Within ML-r2SCAN+rVV10, silicon-carbon-nitrogen glass (43 at.% Si, 52 at.% C and 5 at.% N, density 2.896 g/cm³) (remark: a learned potential made the glass) is found to have a formation energy E_f of 0.17 eV atom⁻¹.
Te0.78Ca0.17Se0.05 glass was studied in ML-r2SCAN+rVV10 (remark: a learned potential made the glass), where its formation energy E_f equals -0.26 eV atom⁻¹.
Within ML-r2SCAN+rVV10, GeCNH glass (atomic ratio Ge:C:N:H = 22:29:9:40, density 2.686 g/cm³) (remark: a learned potential made the glass) is found to have a formation energy E_f of 0.12 eV atom⁻¹.
Within ML-r2SCAN+rVV10, amorphous Al55Si35Hf10 oxide (remark: a learned potential made the glass) is found to have a formation energy E_f of -3.15 eV atom⁻¹.
amorphous Ni64B36 oxynitride with 16% N was studied in ML-r2SCAN+rVV10 (remark: a learned potential made the glass), where its formation energy E_f equals -1.64 eV atom⁻¹.
Within ML-r2SCAN+rVV10, amorphous La42Hf28Mg25Zr5 oxide (remark: a learned potential made the glass) is found to have a formation energy E_f of -3.56 eV atom⁻¹.
Within ML-r2SCAN+rVV10, S0.66As0.19Ge0.15 glass (remark: a learned potential made the glass) is found to have a formation energy E_f of -0.16 eV atom⁻¹.
Ge0.41S0.37Se0.22 glass was studied in ML-r2SCAN+rVV10 (remark: a learned potential made the glass), where its formation energy E_f equals -0.21 eV atom⁻¹.